Estimates, from a fitted model

Columns: ML-estimated forbidden gap [eV]; ML-estimated Young's modulus E [GPa]
Ta0.2Ti0.8Fe2Si = 0.30 350
ScGaMg0.4Ba0.6O4 = 5.13 170
K$_2$NaCa$_3$NbO$_7$ = 4.48 120
NaCaAsS$_4$ = 2.79 35
K$_7$Co$_2$I$_3$Cl$_8$ = 3.29 19
GeMgSb$_2$ = 0.88 52
Cd$_{0.9}$Zn$_{0.1}$Se = 1.78 45
AlH$_5$CI$_{2.42}$Br$_{0.58}$N$_2$ = 3.15 14
SSe2Y2 = 2.38 78
La$_3$InCuS$_7$ = 2.35 75
K$_2$ScFeTe$_4$ = 0.71 28
Pr2S0.7Te0.3O2 (space group P-3m1) = 3.29 130
MgSnO3 = 4.58 230
CsEu7VO13 = 2.74 130
Tl4Si5Tm8Se24 = 1.97 51
Cu$_{1.85}$Zn$_{0.99}$Sr$_{0.11}$SnS$_{4.1}$ = 1.50 74